Surrogate-model predictions

ML-estimated HSE gives a Mn atom occupying an Al lattice site next to a Ca atom occupying a La lattice site in rhombohedral AlLaO3 (R-3c) (remark: shallow levels aren't counted) an E(3−/2−) - E_VBM of 5.01 eV. surrogate HSE predicts that Cl on C's site next to vanadium (V, which isn't a vacancy) on Si's site in 3C-SiC (F-43m) (remark: shallow levels aren't counted) has an E(0/+) - E_VBM of 2.22 eV. surrogate HSE gives H at an interstitial site next to a Re atom occupying a Si lattice site in HfSiO4 (I41/amd) (remark: shallow levels aren't counted) an E(2+/3+) - E_VBM of 2.16 eV. estimated HSE gives a B vacancy defect next to a Fe atom occupying a B lattice site in h-BN (remark: shallow levels aren't counted) an E(−/0) - E_VBM of 2.2 eV. surrogate HSE predicts that N at an interstitial site next to a N atom occupying an O lattice site in hexagonal La2O3 (P-3m1) (remark: shallow levels aren't counted) has an E(2−/0) - E_VBM of 3.12 eV. ML-predicted HSE predicts that an Al atom occupying a Ga lattice site next to an Ag atom occupying a Zn lattice site in ZnGaInO4 (P2/m) (chemically ordered alloy) (remark: shallow levels aren't counted) has an E(−/0) - E_VBM of 0.96 eV. surrogate HSE gives a N atom occupying a S lattice site next to an Al atom occupying a Mo lattice site in 2H-MoS2 (P63/mmc) (remark: shallow levels aren't counted) an E(2−/−) - E_VBM of 0.63 eV. ML-HSE gives a P atom occupying a N lattice site next to a Ca atom occupying an Al lattice site in AlN (remark: shallow levels aren't counted) an E(4+/5+) - E_VBM of 0.31 eV.